Q: What does ML-r2SCAN with HSE06 band edges give for a $\mathrm{O_{i}}$ center in monoclinic AlV$_{3}$O$_{9}$ (aluminum vanadium oxide) [C2/c] (remark: further charges may be stable)?
A: The (0/+1) CTL above the VBM is 1.78 eV.

Q: What does ML-r2SCAN with HSE06 band edges give for a $\mathrm{I_{O}}$ center in zinc blende ZnO (remark: further charges may be stable)?
A: The (0/+1) CTL above the VBM is 2.41 eV.